Rough figures, taken from calculations and perturbed at random.

Entry for C on S's site next to Ti on Mo's site in 2H-MoS2 (P63/mmc): approximate HSE charge-state transition level (-/2-) referenced to the VBM = about 0.83 eV.
[approximate r²SCAN] The energy of the lowest-lying structure found with net charge -2 and pair distance 4.56 Å, referenced to the closest pair for the Sc_Zr–Y_Zr complex in monoclinic ZrO2 (P21/c, #14) is about 0.2 eV.
With the approximate HSE functional, the migration barrier along [0 0 1] for Ga diffusing interstitially in α-quartz GeO2 (1+ charge state) (remark: The lowest form's or the saddle's largest moves, in the smaller cell and then in HSE06, add up to over 0.8 Å, so HSE06's value is less sure) works out to 1.30 eV.
Method: approximate r²SCAN; property: segregation energy from bulk Si0.75Ge0.25; structure: Te in place of Ge or Si at the interface of Si0.75Ge0.25 on Si(110) (0.6×10¹⁴ per cm²) (remark: the alloy is an ordered stand-in); value: about 0.05 eV.
